ML estimates for known or invented materials (not simulated directly).

ML-HSE06 gives the point defect N_Se in CuGaTeSe [Cc] (remark: further charges may be stable) a transition level below conduction band (0/-1) of 1.34 eV.
ML-r2SCAN with HSE06 band edges gives the point defect Ni_Sb in sodium metathioantimonite [C2/c] (remark: further charges may be stable) a transition level below conduction band (0/-1) of 1.39 eV.
ML-r2SCAN with HSE06 band edges gives the point defect C_P in BaMg5P4 [P-3m1] (remark: further charges may be stable) a transition level below conduction band (0/-1) of 1.36 eV.
ML-r2SCAN with HSE06 band edges predicts that the point defect N_Se in GePdSe [P21] (remark: further charges may be stable) has a transition level below conduction band (0/-1) of 0.29 eV.